# Output of a DFT surrogate for materials that may not exist (not simulated directly)

We ran ML-r2SCAN+rVV10 on Cs2AgN (Cmcm, #63) and found that its mh* is 1.93 m₀.
We ran ML-r2SCAN+rVV10 on Sm7TlHS7F8 (Pmm2, #25) and found that its mh* is 1.82 m₀.
When RaGaPaO5 (C2/c) is calculated with ML-r2SCAN meta-GGA, the mh* is 2.03 m₀.
When K2CdI2F2 (Pmm2, #25) is calculated with ML-r2SCAN+rVV10, the mh* is 1.48 m₀.
We ran ML-r2SCAN+rVV10 on Mg2HgTe3 (Cc, #9) and found that its mh* is 0.84 m₀.
We ran ML-r2SCAN+rVV10 on CsGdCl4 (P-1, #2) and found that its mh* is 6.0 m₀.
We ran ML-r2SCAN+U+rVV10 on K2PdHgCl6 (P-1, #2) and found that its mh* is 2.80 m₀.
When TiTaO4 (P2/m, #10) is calculated with ML-r2SCAN meta-GGA, the mh* is 5.6 m₀.
When CsBa2BiO5 (Immm, #71) is calculated with ML-r2SCAN+rVV10, the mh* is 3.7 m₀.
We ran ML-r2SCAN+U on yttrium tungstate (Pbcn, #60) and found that its mh* is 10.5 m₀.
When KSbF6 (P42/mcm) is calculated with ML-r2SCAN meta-GGA, the mh* is 11.4 m₀.
We ran ML-r2SCAN meta-GGA on MgSc2F8 (C2/m, #12) and found that its mh* is 6.5 m₀.
We ran ML-r2SCAN+rVV10 on Rb2RuCl4F2 (I4/mmm, #139) and found that its mh* is 3.7 m₀.
When Rb2Ag3Br5 (C2/m) is calculated with ML-r2SCAN+rVV10, the mh* is 1.53 m₀.
We ran ML-r2SCAN meta-GGA on Er2Sc2Se3O3 (Pnma, #62) and found that its mh* is 0.63 m₀.
When Cu2MgGe4O12 (P-1, #2) is calculated with ML-r2SCAN meta-GGA, the mh* is 6.2 m₀.
When Sc3SeCl7 (P3m1) is calculated with ML-r2SCAN+rVV10, the mh* is 2.86 m₀.
We ran ML-r2SCAN+rVV10 on C6H16F4N2Ge (P21, #4) and found that its mh* is 7.3 m₀.
We ran ML-r2SCAN+U on Zn2FeAsO6 (R3, #146) and found that its mh* is 3.8 m₀.
We ran ML-r2SCAN+rVV10 on SrCa3H8 (P-3m1) and found that its mh* is 0.59 m₀.
When SrY4Si3O13 (P63, #173) is calculated with ML-r2SCAN meta-GGA, the mh* is 5.6 m₀.
We ran ML-r2SCAN+U on LuV6Fe7P8O47 (I222, #23) and found that its mh* is 9.3 m₀.
When Ca2NdSbO6 (C2, #5) is calculated with ML-r2SCAN meta-GGA, the mh* is 4.6 m₀.
We ran ML-r2SCAN meta-GGA on Li12Gd2Nb5Al3O26 (C2) and found that its mh* is 4.7 m₀.